Estimated by a model fitted to DFT

cubic HoS(100)/cubic LaZn(100) interface by estimated r2SCAN+rVV10 → separation work 1.6 J/m^2
cubic MgSe2(110)/orthorhombic Zn2SnO4(100) [spinel (110)] interface by estimated r2SCAN+rVV10 → separation work 1.4 J/m^2
tetragonal SrNb4O6(001)/hexagonal YCuO2(11-20) interface by estimated r2SCAN+rVV10 (remark: this method failed a lab check: work of separation) → separation work 1.6 J/m^2
Pm-3m VRh3(110) on Pbcn CaNb2O6(010) by estimated r2SCAN+rVV10 (remark: this method failed a lab check: work of separation) → separation work 2 J/m^2
rhombohedral Bi4Se3(0001)/cubic CdF2(111) interface by estimated r2SCAN+rVV10 (remark: this method failed a lab check: work of separation) → separation work 0.4 J/m^2
trigonal MgBr2(0001)/cubic Ag2O(110) interface by estimated r2SCAN+rVV10 → separation work 0.4 J/m^2
Pm-3m HfRu(110) on Fm-3m Au(111) by estimated r2SCAN+rVV10 → separation work 3.4 J/m^2
tetragonal InBi(001)/cubic YPt2(100) interface by estimated r2SCAN+rVV10 → separation work 1.9 J/m^2
Fd-3m YIr2(110) on P6322 Ni3N(11-21) by estimated r2SCAN+rVV10 → separation work 3.8 J/m^2
P63/mmc Ru(10-10) on Pnma Cr3C(010) by estimated r2SCAN+rVV10 → separation work 7.2 J/m^2
P42/mnm MoO2(001) on Pnma Ni2Ge(001) by estimated r2SCAN+rVV10 → separation work 2.2 J/m^2
cubic Ni3Si(100)/tetragonal ZrO2(001) interface by estimated r2SCAN+rVV10 (remark: this method failed a lab check: work of separation) → separation work 2.1 J/m^2
R-3m B13C2(01-15) on Immm Na2PtO2(011) by estimated r2SCAN+rVV10 (remark: this method failed a lab check: work of separation) → separation work 1.3 J/m^2
hexagonal Hf2S(0001)/hexagonal AlN(11-20) interface by estimated r2SCAN+rVV10 (remark: this method failed a lab check: work of separation) → separation work 2.8 J/m^2
In(101) on olivine-type BeAl2O4(100) by estimated r2SCAN+rVV10 (remark: this method failed a lab check: a work of adhesion's change between two substrates) → ideal work of separation (W_sep) 1.1 J/m^2
orthorhombic CuTe(001)/tetragonal Bi2O2Se(112) interface by estimated r2SCAN+rVV10 (remark: this method failed a lab check: work of separation) → separation work 0.4 J/m^2